| formula | symmetry | functional | result |
|---|---|---|---|
| CaZnMo24N14 | Pmm2 | ML-r2SCAN | estimated energy gap 0.00 eV |
| Fe23GaC24 | P-1 | ML-r2SCAN+U | heat of formation 0.21 eV per atom |